Machine-learning estimates, not calculations

| Crystal | Method | Interface separation energy [J/m²] |
|---|---|---|
| trigonal SiO₂(10-11)/MgNb₂O₆(010) | estimated r2SCAN+rVV10 | 2.3 |
| MnSb(10-10)/Mo₃Ga(110) | estimated r2SCAN+rVV10 | 3.46 |
| Pbcn AlTaO4(010) on C2/c BiO2(001) | estimated r2SCAN+rVV10 | 1.15 |
| Pnma Ir2Si(001) on I4/mmm TiGa3(001) | estimated r2SCAN+rVV10 | 3.86 |